Machine-learning estimates, not calculations

Calculations on a hexagonal TaSi2(0001)/orthorhombic Si2N2O(100) stack with surrogate r2SCAN+rVV10 (remark: this method failed a lab check: work of separation) yield a separation work of 2.7 J m-2.
With surrogate r2SCAN+rVV10, we obtain for a L12 Ni3Si(111)/trigonal PtS2(0001) stack (remark: this method failed a lab check: work of separation) a separation work of 1.29 J m-2.
With surrogate r2SCAN+rVV10, we obtain for the Ca(111)/Hf-ended SrHfO3(010) (orthorhombic perovskite structure) interface (remark: this method failed a lab check: a work of adhesion's change between two substrates) an ideal work of separation (W_sep) of 1.3 J m-2.
Calculations on a tetragonal Zr2Ni(110)/rhombohedral ScBO3(10-11) stack with surrogate r2SCAN+rVV10 (remark: this method failed a lab check: work of separation) yield a separation work of 1.19 J m-2.
Calculations on a cubic LaSn3(100)/rhombohedral NaYS2(0001) stack with surrogate r2SCAN+rVV10 (remark: this method failed a lab check: work of separation) yield a separation work of 0.45 J m-2.
Calculations on a trigonal Co2AlSi2(01-11)/antifluorite K2Te(111) stack with surrogate r2SCAN+rVV10 (remark: this method failed a lab check: work of separation) yield a separation work of 0.44 J m-2.
With surrogate r2SCAN+rVV10, we obtain for a cubic BaNbO3(110)/rhombohedral Ni3S2(21-31) stack a separation work of 1.42 J m-2.
Calculations on a chalcopyrite-type CuPN2(110)/tetragonal CuAlS2(101) stack with surrogate r2SCAN+rVV10 yield a separation work of 1.15 J m-2.
With surrogate r2SCAN+rVV10, we obtain for a hexagonal Ti5Si3(10-11)/orthorhombic Ba2ZnBi2(110) stack (remark: this method failed a lab check: work of separation) a separation work of 1.63 J m-2.
Calculations on an orthorhombic GeS(100)/cubic C(111) stack with surrogate r2SCAN+rVV10 yield a separation work of 2.71 J m-2.
Calculations on R-3m CuAlO2(01-12) on Pnma SrZnO2(001) with surrogate r2SCAN+rVV10 yield a separation work of 1.97 J m-2.
Calculations on P21/c As2Se3(010) on I-43d Th3P4(110) with surrogate r2SCAN+rVV10 yield a separation work of 0.78 J m-2.
With surrogate r2SCAN+rVV10, we obtain for a B2 ErMg(100)/cubic Ho2O3(100) stack (remark: this method failed a lab check: work of separation) a separation work of 2.62 J m-2.
With surrogate r2SCAN+rVV10, we obtain for a tetragonal Hf5Te4(110)/tetragonal Ir3Si(001) stack a separation work of 2.91 J m-2.
With surrogate r2SCAN+rVV10, we obtain for a hexagonal SrPd5(11-21)/CaCu5-type ThIr5(0001) stack a separation work of 4.04 J m-2.
With surrogate r2SCAN+rVV10, we obtain for a bcc K(100)/trigonal MgI2(0001) stack (remark: this method failed a lab check: work of separation) a separation work of 0.18 J m-2.
Calculations on a tetragonal TiAl(101)/orthorhombic YCuS2(100) stack with surrogate r2SCAN+rVV10 (remark: this method failed a lab check: work of separation) yield a separation work of 1.33 J m-2.
Calculations on a bcc W(110)/tetragonal Cu2WS4(001) stack with surrogate r2SCAN+rVV10 (remark: this method failed a lab check: work of separation) yield a separation work of 1.77 J m-2.
Calculations on Fm-3m ScSe(100) on P4/nmm ThOS(001) with surrogate r2SCAN+rVV10 (remark: this method failed a lab check: work of separation) yield a separation work of 1.5 J m-2.
With surrogate r2SCAN+rVV10, we obtain for a hexagonal PdTe(0001)/WC-type ZrTe(10-11) stack a separation work of 2.5 J m-2.
With surrogate r2SCAN+rVV10, we obtain for TiAl(101) on B-ended ScB2(11−21) (aluminium diboride structure) (remark: this method has passed no lab check, and failed one on pairs that react) an ideal work of separation (W_sep) of 4.28 J m-2.
With surrogate r2SCAN+rVV10, we obtain for a L12 ScRh3(111)/cubic Yb(111) stack a separation work of 3.02 J m-2.
With surrogate r2SCAN+rVV10, we obtain for a cubic GeTe(100)/tetragonal PbTiO3(210) stack a separation work of 0.87 J m-2.
Calculations on the Ni(001)/Ta2B(101) (CuAl2 structure) interface with surrogate r2SCAN+rVV10 (remark: this method has passed no lab check, and failed one on pairs that react) yield an ideal work of separation (W_sep) of 4.96 J m-2.
Calculations on a fcc Ni(100)/orthorhombic Mo2C(111) stack with surrogate r2SCAN+rVV10 yield a separation work of 4.31 J m-2.
With surrogate r2SCAN+rVV10, we obtain for Fddd Sc2Te3(001) on F-43m YNiBi(110) a separation work of 1.08 J m-2.
With surrogate r2SCAN+rVV10, we obtain for Pm-3m NbRh3(100) on P6/mmm VB2(10-11) a separation work of 4.48 J m-2.
Calculations on Pnma CoB(110) on P4/mmm TiAl(110) with surrogate r2SCAN+rVV10 yield a separation work of 4.51 J m-2.
Calculations on an orthorhombic Ru2Si(010)/tetragonal LuVO4(110) stack with surrogate r2SCAN+rVV10 (remark: this method failed a lab check: work of separation) yield a separation work of 1.09 J m-2.
With surrogate r2SCAN+rVV10, we obtain for a tetragonal TiAl3(001)/orthorhombic NdGaO3(001) stack (remark: this method failed a lab check: work of separation) a separation work of 2.22 J m-2.
With surrogate r2SCAN+rVV10, we obtain for the CuAu(101)/NiSi(011) (MnP structure) interface (remark: this method has passed no lab check, and failed one on pairs that react) an ideal work of separation (W_sep) of 2.61 J m-2.
With surrogate r2SCAN+rVV10, we obtain for a cubic PtAl(110)/fcc Rh(111) stack a separation work of 3.83 J m-2.